Estimates for ideal, clean interfaces

fcc Cu(110) on tetragonal TiAlN2(110) [rock salt (100)] was studied in estimated r2SCAN+rVV10, where its ideal work of separation equals 1.79 J/m2.
Within estimated r2SCAN+rVV10, rhombohedral LiRhO2(10-14) on cubic CsAu(100) is found to have an ideal work of separation of 0.79 J/m2.